Approximate values from a learned model for materials that may not exist (not first-principles results):

Be2GeON2 (C2)
functional: ML-DFT-r2SCAN
m_e*: 0.5 m_0

NbCaO3Cl (1 0 0) surface (Pnma)
functional: ML-DFT-r2SCAN
surface energy: 0.5 J m⁻²

HfGa3 on BAs(110)
functional: ML-DFT-r2SCAN
interface energy E_int: 1.2 J m⁻²

Fm-3m ZrC(100) on I-42d CuGaSe2(110)
functional: ML-r2SCAN+rVV10
remark: this method failed a lab check
work of separation (WoS): 1.0 J m⁻²

amorphous As25Si75
functional: ML-r2SCAN+rVV10
remark: a learned potential made the glass
Young's modulus: 80 GPa

orthorhombic BiF3, F monovacancy (V_F)
functional: ML-DD-RSH-CAM
remark: further charges may be stable
(+/0) defect level above the top of the valence band: 5.7 eV

Pd5Sb4 (I4/m), (120) surface
functional: ML-DFT-r2SCAN
CO adsorption energy (r2SCAN): -0.9 eV

Na2HTeSO5F3 (P21/c), interstitial F
functional: ML-r2SCAN with HSE06 band edges
remark: further charges may be stable
(0/−) defect level above the top of the valence band: 2.0 eV

SrHfxSn1−xO3 (x = 0.75)/LaYO3 heterojunction, pseudomorphic on PbHf0.25Sn0.75O3(001)
functional: an ML model of a dielectric-dependent hybrid with spin–orbit coupling
remark: this method failed a lab check
conduction band offset of the second layer with respect to the first layer: 0.8 eV

La3Y3Ni4Bi12Au2 (P-6m2)
functional: ML-r2SCAN+rVV10
predicted band gap: 0.0 eV

Ga6La (2 0 1) surface (P4/mmm)
functional: ML-DFT-r2SCAN
surface energy: 0.8 J m⁻²

PdKRbTeO5 (P-1)
functional: ML-DFT-r2SCAN
bulk elastic modulus: 43 GPa

Zr2Rh/diamond (110) Schottky contact
functional: ML-r2SCAN with HSE06 band edges
remark: this method failed a lab check
n-type barrier height: 4.4 eV

ordered AlTe0.5S2.5 (P1), Si dopant on an Al site (Si_Al), at the allowed chemical potentials that minimize its formation energy
functional: ML-r2SCAN+rVV10 with HSE06 band edges
remark: further charges may be stable
ΔH_f (E_F = E_VBM + E_g/2): 0.5 eV

amorphous Ca53Si47 oxynitride with 32% N
functional: ML-r2SCAN+rVV10
remark: a learned potential made the glass
Young's modulus: 94 GPa

NaAgAu2Ti2O6 (Cmcm)
functional: ML-DFT-r2SCAN
remark: without LO-TO splitting
highest phonon wavenumber at q = 0 (without LO–TO splitting): 730 cm^-1

Al2KSe3 (Cmcm)
functional: ML-r2SCAN+rVV10
bulk elastic modulus: 23 GPa

NaKSe (Pnma), S dopant on a Se site (S_Se)
functional: an ML model of the study of a defect (r2SCAN+rVV10, against HSE06's band edges)
remark: further charges may be stable
energy of formation of the defect with the Fermi energy at the gap centre, in the growth limit that favours it: 0.0 eV

CdCu2SiTePo3 (Cm), Cu monovacancy (V_Cu)
functional: ML-DFT-HSE06
remark: further charges may be stable
(0/−) defect level above the top of the valence band: 0.0 eV

CdAg2SiTeSe3 (Cm), Ca dopant on an Ag site (Ca_Ag)
functional: an ML model of the study of a defect (r2SCAN, against HSE06's band edges)
remark: further charges may be stable
energy of formation of the defect with the Fermi energy at the gap centre, in the growth limit that favours it: 1.2 eV

AsPO4 (R-3m)
functional: ML-r2SCAN+rVV10
effective mass of holes: 1.9 m_0

Zn2Cu6Ge (1 0 0) surface (P-1)
functional: ML-DFT-PBEsol
E_vac − E_F: 4.8 eV

P-6m2 WC(10-10) on P42/mnm ZnF2(110)
functional: ML-r2SCAN+rVV10
remark: this method failed a lab check
work of separation (WoS): 0.5 J m⁻²

Au2PtBaRb (1 0 0) surface (Cmcm)
functional: ML-RPBE
RPBE adsorption energy of OH: -0.7 eV

copper containing dissolved bismuth at 900 kelvin
functional: ML-DFT-r2SCAN
grain boundary segregation free energy: -1.0 eV

GaF3 (P222_1)
functional: ML-r2SCAN+U
bulk elastic modulus: 51 GPa

Ca2AuSi3 (Fmmm), (110) surface
functional: ML-DFT-r2SCAN
E_vac − E_F: 3.7 eV

RhNi6Fe (P-6m2)
functional: ML-DFT-r2SCAN
plasma energy: 5.3 eV

P0.6Al0.4O1.48N0.42 glass
functional: ML-r2SCAN+rVV10
remark: a learned potential made the glass
Young's modulus: 101 GPa

ScBa2Si2 (Cmmm)
functional: ML-DFT-r2SCAN
bulk elastic modulus: 36 GPa

VIr/c-BN (110) Schottky contact
functional: ML-r2SCAN with HSE06 band edges
remark: this method failed a lab check
n-type barrier height: 3.2 eV

CdCu2GeSe2S2 (Fmm2), Nb dopant on a Se site (Nb_Se), at the allowed chemical potentials that minimize its formation energy
functional: ML-r2SCAN with HSE06 band edges
remark: further charges may be stable
ΔH_f (E_F = E_VBM + E_g/2): 3.4 eV